Calculated results with some random noise added

Q: What does approximate HSE06 give for F diffusing interstitially in zircon-type ZrSiO₄ (charge state -1)?
A: The E_mig along [0 0 1] is 0.19 eV.

Task: estimate the approximate r²SCAN result for Sn migration by the interstitial mechanism in Ga2O3 [C2/m] (β-phase, charge +4) (remark: r2SCAN's barrier changed by +0.36 eV from the smaller supercell to the larger, so it may not be converged in the cell's size; In r2SCAN a form with the displaced host atom further from the guest, or the host further rearranged, lies up to 0.5 eV below the lowest compact form).
Answer: E_mig along [0 0 1] 0.99 eV

Task: estimate the approximate r²SCAN result for vacancy-mediated Ti diffusion on the Zn sublattice in wurtzite zinc oxide (charge state 0).
Answer: migration barrier in the (0 0 1) plane 1.12 eV

Task: estimate the approximate HSE06 result for Sb migration by the interstitial mechanism in GaAs [F-43m] (zinc-blende, charge +1).
Answer: migration barrier for 3D percolation 0.54 eV

Task: estimate the approximate r²SCAN result for vacancy-mediated Sc diffusion on the Ga sublattice in zinc-blende gallium phosphide (charge state -3).
Answer: migration barrier for 3D percolation 2.04 eV

Q: What does approximate r²SCAN give for Pd migration by the interstitial mechanism in AlAs [F-43m] (zinc-blende, charge 0) (remark: The lowest form's or the saddle's largest moves, in the smaller cell and then in HSE06, add up to over 0.8 Å, so HSE06's value is less sure)?
A: The migration barrier for 3D percolation is 0.46 eV.

Q: What does approximate r²SCAN give for Ta diffusing interstitially in monoclinic hafnium oxide (charge state +2, unpaired electrons: 1)?
A: The E_mig along [1 0 1] is 2.48 eV.

Q: What does approximate r²SCAN give for He migration by the interstitial mechanism in TaC [Fm-3m] (rock-salt)?
A: The migration barrier for 3D percolation is 0.57 eV.